Surrogate-model predictions

* monoclinic hafnium oxide, Hf-site Al complexed with O-site As (Al_Hf–As_O): ML-estimated DFT-HSE06 (remark: shallow levels aren't counted) transition level below conduction band (+6/+4) 4.73 eV
* zinc blende indium phosphide (F-43m), P-site Se complexed with In-site Ti (Se_P–Ti_In): surrogate DFT-HSE06 (remark: shallow levels aren't counted) transition level below conduction band (+2/+1) 0.88 eV
* alpha-Al2O3 (R-3c), B on Al's site next to Li on Al's site: estimated DFT-HSE06 (remark: shallow levels aren't counted) transition level below conduction band (+1/0) 7.27 eV
* ordered Hf0.5Zr0.5O2 (Pc), Zr-site Sc complexed with interstitial Hf (Sc_Zr–Hf_i), an ordered alloy: ML-estimated DFT-HSE06 (remark: shallow levels aren't counted) transition level below conduction band (-2/-3) 0.25 eV
* BN (F-43m), La on B's site next to interstitial B: ML-predicted DFT-HSE06 (remark: shallow levels aren't counted) transition level below conduction band (0/-1) 1.26 eV
* hafnon (hafnium silicate), vacancy on the Hf sublattice complexed with a vacancy on the Si sublattice (V_Hf–V_Si): ML-estimated DFT-HSE06 (remark: shallow levels aren't counted) transition level below conduction band (-4/-5) 3.53 eV
* wurtzite AlN (P63mc), Ge on Al's site next to interstitial Fe: ML-DFT-HSE06 (remark: shallow levels aren't counted) transition level below conduction band (+1/-1) 1.18 eV
* rutile tin dioxide, Sn-site C complexed with O-site F (C_Sn–F_O): estimated DFT-HSE06 (remark: shallow levels aren't counted) transition level below conduction band (+2/+1) 2.59 eV
* InGaZnO4 (P2/m), Hf on Ga's site next to interstitial vanadium (V, which isn't a vacancy), an ordered alloy: ML-DFT-HSE06 (remark: shallow levels aren't counted) transition level below conduction band (+4/+3) 1.58 eV
* cubic diamond (carbon), In at a substitutional site complexed with interstitial H (In_C–H_i): ML-predicted DFT-HSE06 (remark: shallow levels aren't counted) transition level below conduction band (0/-1) 0.72 eV
* c-indium oxide, O-site Se complexed with interstitial Na (Se_O–Na_i): surrogate DFT-HSE06 (remark: shallow levels aren't counted) transition level below conduction band (+5/+3) 2.19 eV